Machine-learning estimates, not calculations

We ran estimated r2SCAN+rVV10 on CaCu5-type ThIr5(10-10)/B2 TiRe(100) and found that its W_sep is 5.74 J/m².
We ran estimated r2SCAN+rVV10 on orthorhombic MoO3(100)/cubic MnSe(100) and found that its W_sep is 0.81 J/m².
When orthorhombic FeAl3Si2(100)/cubic ZrO2(111) is calculated with estimated r2SCAN+rVV10 (remark: this method failed a lab check: work of separation), the W_sep is 1.18 J/m².
When hexagonal LiPd(10-11)/rhombohedral Sb2TeSe2(0001) is calculated with estimated r2SCAN+rVV10 (remark: this method failed a lab check: work of separation), the W_sep is 1.26 J/m².
When bcc Na(110)/ε-ZnO2H2(001) is calculated with estimated r2SCAN+rVV10 (remark: this method failed a lab check: work of separation), the W_sep is 0.95 J/m².
We ran estimated r2SCAN+rVV10 on C15 LuIr2(110)/β-Ta2N(10-10) and found that its W_sep is 4.4 J/m².
We ran estimated r2SCAN+rVV10 on tetragonal NbAs(001)/hexagonal Nb2GaC(0001) and found that its W_sep is 4.57 J/m².
We ran estimated r2SCAN+rVV10 on cubic CeO2(110)/orthorhombic ZnGeN2(010) and found that its W_sep is 1.45 J/m².
We ran estimated r2SCAN+rVV10 on NiAs-type RhTe(10-10)/hexagonal La(0001) and found that its W_sep is 2.65 J/m².
When Pm-3m HoTl(110) on Im-3m Mo(100) is calculated with estimated r2SCAN+rVV10, the W_sep is 3.47 J/m².
We ran estimated r2SCAN+rVV10 on I41md NbP(001) on I-42d AgGaSe2(103) (remark: this method failed a lab check: work of separation) and found that its W_sep is 2.63 J/m².
When Fd-3m LiZn(111) on P42/mnm SnO2(101) is calculated with estimated r2SCAN+rVV10 (remark: this method failed a lab check: work of separation), the W_sep is 2.55 J/m².
When X1-La2SiO5(100)/cubic Cs2PbCl6(100) is calculated with estimated r2SCAN+rVV10, the W_sep is 0.36 J/m².
We ran estimated r2SCAN+rVV10 on tetragonal TiAl3(101)/orthorhombic ThS2(011) (remark: this method failed a lab check: work of separation) and found that its W_sep is 1.7 J/m².
When LaAlO3(11−20) (rhombohedral perovskite type) covered by Li(110) is calculated with estimated r2SCAN+rVV10 (remark: this method failed a lab check: a work of adhesion's change between two substrates), the W_sep is 1.31 J/m².
When hexagonal NbB2(0001)/tetragonal MgF2(101) is calculated with estimated r2SCAN+rVV10 (remark: this method failed a lab check: work of separation), the W_sep is 1.14 J/m².
When C15 YPt2(110)/eulytite-type Bi4Ge3O12(110) is calculated with estimated r2SCAN+rVV10 (remark: this method failed a lab check: work of separation), the W_sep is 2.59 J/m².
When SiC(10−10) (4H structure) covered by Ag(001) is calculated with estimated r2SCAN+rVV10 (remark: this method failed its lab check), the W_sep is 2.12 J/m².
When P-421m BaS3(001) on Fm-3m CaSe(100) is calculated with estimated r2SCAN+rVV10, the W_sep is 0.29 J/m².
We ran estimated r2SCAN+rVV10 on hexagonal TaB2(0001)/tetragonal CuMnAs(001) and found that its W_sep is 4.46 J/m².
When Fm-3m NaH(100) on C2/m HgCdO2(11-1) is calculated with estimated r2SCAN+rVV10, the W_sep is 0.85 J/m².
When trigonal Ac2O3(0001)/orthorhombic BaH2(001) is calculated with estimated r2SCAN+rVV10, the W_sep is 0.84 J/m².
When fcc Pb(100)/orthorhombic Cd2GeAs4(001) is calculated with estimated r2SCAN+rVV10 (remark: this method failed a lab check: work of separation), the W_sep is 0.55 J/m².
We ran estimated r2SCAN+rVV10 on Fm-3m LaH2(110) on R-3m KErS2(0001) (remark: this method failed a lab check: work of separation) and found that its W_sep is 0.56 J/m².
When cubic YMg(110)/orthorhombic YGe(001) is calculated with estimated r2SCAN+rVV10, the W_sep is 1.97 J/m².
We ran estimated r2SCAN+rVV10 on Ruddlesden-Popper Ca3Ti2O7(100)/tetragonal BaWO4(112) and found that its W_sep is 0.95 J/m².
When Pnma IrGe(001) on P4/nmm ZrSiSe(001) is calculated with estimated r2SCAN+rVV10, the W_sep is 0.64 J/m².
When monoclinic YTaO4(001)/perovskite GdGaO3(100) is calculated with estimated r2SCAN+rVV10, the W_sep is 1.97 J/m².
We ran estimated r2SCAN+rVV10 on trigonal MgI2(0001)/rock-salt KH(110) and found that its W_sep is 0.15 J/m².
We ran estimated r2SCAN+rVV10 on cubic TbHg(100)/tetragonal BaSrTi2O6(110) [perovskite (100)] (remark: this method failed a lab check: work of separation) and found that its W_sep is 2.34 J/m².
When cubic LaS(100)/tetragonal Ti5Se4(110) is calculated with estimated r2SCAN+rVV10, the W_sep is 0.96 J/m².
When tetragonal Rb2HgO2(110)/rhombohedral KPrS2(0001) is calculated with estimated r2SCAN+rVV10, the W_sep is 0.4 J/m².